# ML estimates (not first-principles results)

[ML-r2SCAN+rVV10] O16H10Cu3N7S3 (P1): hole eff. mass = 12 mₑ
[ML-r²SCAN] NiPt4Zn3 (I4/mmm): predicted energy gap = 0.0 eV
[ML-r²SCAN] cubic Mg9Cu6MoRu2O (F-43m): bulk elastic modulus = 100 GPa
[ML-r²SCAN] amorphous Hf76Si20B4 oxide (remark: a learned potential made the glass): static relative permittivity = 14